{"compound": "PdIn on an AlGaN2(000-1) substrate", "method": "ML-r2SCAN with HSE06 band edges", "remark": "this method failed a lab check", "n-SBH [eV]": 2.99}
{"compound": "Sc5Si3 on a c-BN(001) substrate", "method": "ML-r2SCAN with HSE06 band edges", "remark": "this method failed a lab check", "n-SBH [eV]": 3.20}
{"compound": "BaSi on Ge(111)", "method": "ML-r2SCAN with HSE06 band edges", "remark": "this method failed a lab check", "n-SBH [eV]": 0.62}
{"compound": "ZrN on a Ge(100) substrate", "method": "ML-r2SCAN with HSE06 band edges", "remark": "this method failed a lab check", "n-SBH [eV]": 0.67}
{"compound": "ScAg on GaP(001)", "method": "ML-r2SCAN with HSE06 band edges", "remark": "this method failed a lab check", "n-SBH [eV]": 0.83}
{"compound": "V2Ga5 on O-terminated diamond(111)", "method": "ML-r2SCAN with HSE06 band edges", "remark": "this method failed a lab check", "n-SBH [eV]": 3.58}
{"compound": "NiSb2 on an AlGaN2(0001) substrate", "method": "ML-r2SCAN with HSE06 band edges", "remark": "this method failed a lab check", "n-SBH [eV]": 1.60}
{"compound": "HfPt3 on an AlGaN2(0001) substrate", "method": "ML-r2SCAN with HSE06 band edges", "remark": "this method failed a lab check", "n-SBH [eV]": 1.96}
{"compound": "ScIn3 on an InP(100) substrate", "method": "ML-r2SCAN with HSE06 band edges", "remark": "this method failed a lab check", "n-SBH [eV]": 0.02}
{"compound": "CaAl2 on an AlGaN2(000-1) substrate", "method": "ML-r2SCAN with HSE06 band edges", "remark": "this method failed a lab check", "n-SBH [eV]": 1.36}
{"compound": "TiZn3 on β-Ga2O3(-201)", "method": "ML-r2SCAN with HSE06 band edges", "remark": "this method failed a lab check", "n-SBH [eV]": -0.16}
{"compound": "W2B on an AlGaSb2(001) substrate", "method": "ML-r2SCAN with HSE06 band edges", "remark": "this method failed a lab check", "n-SBH [eV]": 0.47}
{"compound": "Ti3Ir on an AlGaN2(0001) substrate", "method": "ML-r2SCAN with HSE06 band edges", "remark": "this method failed a lab check", "n-SBH [eV]": 0.79}
{"compound": "YGe on an O-terminated diamond(100) substrate", "method": "ML-r2SCAN with HSE06 band edges", "remark": "this method failed a lab check", "n-SBH [eV]": 3.88}
{"compound": "ZrNi2Ga on an O-terminated diamond(110) substrate", "method": "ML-r2SCAN with HSE06 band edges", "remark": "this method failed a lab check", "n-SBH [eV]": 3.83}
{"compound": "NiSi2 on AlGaN2(0001)", "method": "ML-r2SCAN with HSE06 band edges", "remark": "this method failed a lab check", "n-SBH [eV]": 1.35}